Q: What does ML-r2SCAN+rVV10 give for PdSnTe (P213)?
A: The estimated energy gap is 0.00 eV.

Q: What does ML-r2SCANh give for Ga10MgCa4C10 (C2/m)?
A: The estimated energy gap is 1.44 eV.

Task: estimate the ML-r2SCAN+rVV10 result for Ag2LuYSr2Te6 (P21/m).
Answer: estimated energy gap 0.94 eV

Task: estimate the ML-r²SCAN result for Ni2Pd2Hf (R-3m).
Answer: estimated energy gap 0.00 eV

Task: estimate the ML-r²SCAN result for InCuCa (P63/mmc).
Answer: estimated energy gap 0.00 eV

Q: What does ML-r2SCAN+rVV10 give for K2U2VSe2O4 (P-1)?
A: The estimated energy gap is 0.22 eV.

Task: estimate the ML-r²SCAN result for Ba2AgRh5 (I41/amd).
Answer: estimated energy gap 0.00 eV

Q: What does ML-r2SCANh give for ZnBe15Ge16As16P16 (P1)?
A: The estimated energy gap is 1.54 eV.